Machine-learning estimates, not calculations

C (Fd-3m), P on C's site next to interstitial Co
functional: estimated HSE06
remark: shallow levels aren't counted
transition level below conduction band (+1/0): 2.32 eV

zinc-blende SiGe (F-43m), complex of the B-on-Ge substitution and the K-on-Si substitution at nearest-neighbour separation, an ordered alloy
functional: estimated HSE06
energy gain upon B_Ge(-1) + K_Si(-1) → B_Ge–K_Si(-2): 0.51 eV

wurtzite AlN (P63mc), In_Al substitutional defect paired with substitutional Mn on the Al site at nearest-neighbour distance
functional: estimated HSE06
binding energy (positive if they attract) (Fermi level at the conduction band's bottom): -0.02 eV

tetragonal SrTiO3, Y_Ti substitutional defect and substitutional La on the Sr site on neighbouring sites
functional: ML-estimated HSE06
binding energy (positive if they attract) (Fermi level at the conduction band's bottom): -0.15 eV